Estimates, from a fitted model

Columns: ML-estimated highest Raman-active frequency [wavenumbers]; ML-estimated melting point [K]; ML-estimated Debye temperature Θ_D [K]; ML-estimated shear modulus [GPa]
SrNaNO<sub>3</sub> is 1128 875 318 19
Pr2TlCoO6 is 618 1713 339 54
CdLa<sub>4</sub>O<sub>7</sub> (C2/m, No. 12) is 575 2082 350 49
Hf<sub>7</sub>Li<sub>8</sub>Ge<sub>10</sub> is 396 1642 336 60
GaCsH<sub>4</sub> is 1811 469 161 5.2
CuSe<sub>2</sub>F is 327 621 216 17
CdNa<sub>4</sub>As<sub>2</sub> is 265 1023 233 13
Sr<sub>4</sub>B<sub>6</sub>O<sub>13</sub> is 1486 1532 431 33
InEuO<sub>3</sub> is 607 2117 405 66
In4GeC4 is 768 1061 325 54
AgNa<sub>2</sub>LaBr<sub>6</sub> (Fm-3m, No. 225) is 189 713 149 8.0
H<sub>7</sub>WIO<sub>10</sub> (P-1, No. 2) is 2918 466 273 13
Ni<sub>3</sub>Mg<sub>3</sub>Er<sub>2</sub>Sr<sub>3</sub>Cl<sub>24</sub> is 349 958 237 14
PtC<sub>2</sub> is 1287 1537 385 100
Ni<sub>3</sub>Sb<sub>2</sub>O<sub>8</sub> is 751 1874 518 80
EuNi3Br8 is 255 866 146 10
MgCa<sub>2</sub>SO<sub>6</sub> is 1060 1711 588 59
LuNaK2F6 is 508 1282 320 23
CuInHo<sub>2</sub> is 173 1306 243 35
Tl<sub>2</sub>ReF<sub>6</sub> is 589 734 158 11
InSeF7 is 703 508 196 10
Ga<sub>0.37</sub>Fe<sub>0.63</sub>CO<sub>3</sub> is 1482 1177 534 51
Pd<sub>2</sub>C<sub>2</sub> is 1075 1426 352 60
CrCuP<sub>2</sub>Ni<sub>6</sub> is 430 1349 370 74